Estimates, from a fitted model

For each compound: ML-estimated forbidden gap [eV]; ML-estimated average atomic volume [Å^3]; ML-estimated bulk modulus B [GPa]
K3DySi2Te7 | 1.51 35 18
scandium aluminum thallium selenide (Sc0.99Al0.01TlSe2) | 0.92 26 47
copper lithium gallium oxide (Cu0.04Li0.96GaO2) | 3.69 10.8 100
cesium dysprosium magnesium sulfide (CsDyMgS3) (space group #63) | 3.59 27 33
VRu(CaO3)2 | 0.62 11.2 170
YSbPd0.98Bi0.02 | 0.21 23 90
MoPd2O4 | 1.03 12.8 110
Cs4Sn(CoI4)3 (space group Pnma) | 1.85 41 12